# Properties predicted by machine learning for real and hypothetical materials

Cs5 Rb19 Te12 (P321, trigonal) by ML-HSE06 => predicted band gap 2.40 eV
At1 Sb5 Sr8 (I-4, tetragonal) by ML-r2SCAN+rVV10 => shear modulus G 21.0 GPa
Cl6 Li2 Se1 (P-31m, trigonal) by ML-r2SCAN+D4 => bulk modulus B_0 20.1 GPa
Hg2 Mg1 Te4 Zn1 (I-42m, tetragonal), Hg/Mg site exchange, charge: 0 by ML-r2SCAN+rVV10 => swap energy ΔE_swap for two nearby atoms -0.04 eV
Rb2 S4 Sn1 (Pnma, orthorhombic), temperature: 300 by ML-r2SCAN+rVV10 => isotope-pure κ_ph at T = 300 K, averaged over directions (BTE, r2SCAN) 0.53 W/(m K)
Cu6 Ni1 O8 Zn1 (P4/mmm, tetragonal) by ML-r2SCAN+U and HSE06 => static dielectric constant 10.7
La1 Mg1 Nb1 O6 Sr1 (Pc, monoclinic), O-site vacancy (V_O) by ML-r2SCAN with HSE06 band edges (remark: further charges may be stable) => E(1+/0) - E_VBM 4.16 eV
AlGaSb (37.5% Al)/InAsSb (6.25% Sb) interface, coherently strained to (001)-oriented GaSb by ML-HSE06 + SOC (remark: this method failed a lab check) => conduction band lineup (InAs0.9375Sb0.0625 measured from Al0.375Ga0.625Sb) -1.23 eV